Neural-network predictions for materials that may not exist.

crystalline Ta3HfN4/a-Al2O3; ML-r2SCAN meta-GGA (remark: a learned potential made the glass); unrelaxed work of separation: 1.04 J/m²
Cl6FeU in C2/m; ML-r2SCAN+rVV10; hole mass: 18.0 m_e
ML MoSi2N4 contacted by NbS2; ML-r2SCAN+rVV10; unrelaxed work of separation: 0.32 J/m²
Co4IrRh7TcZr4 in Fmm2; ML-r2SCAN meta-GGA; predicted band gap: 0.00 eV
Mg2MoO6Ti in P21/c; ML-HSE06 hybrid DFT; static dielectric constant: 39.6
β-Al1.25Ga0.75O3/β-Al1.5In0.25Ga0.25O3 on β-Ga2O3(−201); an ML model of a dielectric-dependent hybrid + SOC (remark: this method failed a lab check); electron barrier from the first layer into the second: 0.00 eV
C3Nb4Se3Ti2 in C2/c; ML-HSE06 hybrid DFT; predicted band gap: 0.00 eV
In0.1875Al0.625Ga0.1875As–Zn0.5Mg0.5S0.875Se0.125 heterointerface, strained to GaAs (001); ML-HSE06 + SOC (remark: this method failed a lab check); hole barrier from the first layer into the second: 1.67 eV
GeLa2Pt3 in Pmm2; ML-r2SCAN meta-GGA; phonon-limited resistivity at 300 K: 57 μΩ cm
NbCrCo in Cccm; ML-r2SCAN meta-GGA; formation energy: 0.07 eV per atom
Fm-3m NaCl(100) on top of C2/m As2Te3(001); ML-r2SCAN+rVV10 with HSE06 band edges; valence offset (film less substrate): -2.82 eV
BrNZr in Immm; ML-HSE06 hybrid DFT; predicted band gap: 2.76 eV